Within ML-r²SCAN+rVV10, monolayer arsenene on Ru(11-20) is found to have a work per unit area to rigidly separate the interface of 4.7 J/m². Within ML-r²SCAN+rVV10, 1L WSi2N4 supported on Sn(101) is found to have a work per unit area to rigidly separate the interface of 0.3 J/m². Within ML-r²SCAN+rVV10, monolayer WSi2N4 on Td-MoTe2 is found to have a work per unit area to rigidly separate the interface of 0.3 J/m². 1L MoSSe (Se side down) supported on VTe2 was studied in ML-r²SCAN+rVV10, where its work per unit area to rigidly separate the interface equals 0.3 J/m². Within ML-r²SCAN+rVV10, 1L arsenene supported on Re(0001) is found to have a work per unit area to rigidly separate the interface of 1.7 J/m². Within ML-r²SCAN+rVV10, 1L PtSe2 supported on Nb2CS2 is found to have a work per unit area to rigidly separate the interface of 0.3 J/m². Within ML-r²SCAN+rVV10, monolayer Bi2Se3 on Ga(010) is found to have a work per unit area to rigidly separate the interface of 1.0 J/m². monolayer Bi2Se3 on Ta(100) was studied in ML-r²SCAN+rVV10, where its work per unit area to rigidly separate the interface equals 5.7 J/m².